Estimated by a model fitted to DFT

compound & functional & remark & W$_{sep}$ [J m⁻²] \\
\hline
Cu3Au-type VIr$_{3}$(110)/fcc Cu(110) & ML-estimated r²SCAN+rVV10 & - & 4.13 \\
cubic Sc$_{3}$InN(100)/cubic HfPdSn(100) & ML-estimated r²SCAN+rVV10 & this method failed a lab check: work of separation & 2.71 \\
hexagonal Cd(10$\bar{1}$0)/hexagonal NiAs(10$\bar{1}$1) & ML-estimated r²SCAN+rVV10 & - & 1.66 \\
β-Co(111)/hexagonal YGa$_{2}$(10$\bar{1}$1) & ML-estimated r²SCAN+rVV10 & - & 3.13 \\
Cmcm Pd3S(001) on Pnma MoO3(100) & ML-estimated r²SCAN+rVV10 & this method failed a lab check: work of separation & 0.98 \\
trigonal Ti$_{2}$O(0001)/fcc Cu(100) & ML-estimated r²SCAN+rVV10 & - & 4.23 \\
Pnma Sr3GeO(100) on Pm-3m ScF3(110) & ML-estimated r²SCAN+rVV10 & - & 0.76 \\
hexagonal Be(10$\bar{1}$1)/fcc Cu(111) & ML-estimated r²SCAN+rVV10 & - & 3.81 \\
orthorhombic HfGeTe$_{4}$(010)/cubic SrCl$_{2}$(110) & ML-estimated r²SCAN+rVV10 & - & 0.16 \\
Pm-3m LaZn(111) on Fm-3m Co2MnSi(111) & ML-estimated r²SCAN+rVV10 & - & 3.41 \\
Fm-3m TbAs(100) on F-43m CdSe(100) & ML-estimated r²SCAN+rVV10 & this method failed a lab check: work of separation & 0.86 \\
rhombohedral Sb(0001)/tetragonal Ba$_{2}$PbO$_{4}$(001) & ML-estimated r²SCAN+rVV10 & this method failed a lab check: work of separation & 0.51 \\
TiSi$_{2}$(010) [Cmcm]/tetragonal Ba$_{2}$HfS$_{4}$(001) & ML-estimated r²SCAN+rVV10 & this method failed a lab check: work of separation & 1.13 \\
hexagonal Ti(0001)/B2 YbIn(110) & ML-estimated r²SCAN+rVV10 & - & 2.89 \\
MgCu2-type YPt$_{2}$(110)/tetragonal MnIr(110) & ML-estimated r²SCAN+rVV10 & - & 3.62 \\
Pnma PdSi(011) on Fd-3m ZrW2(100) & ML-estimated r²SCAN+rVV10 & - & 4.52 \\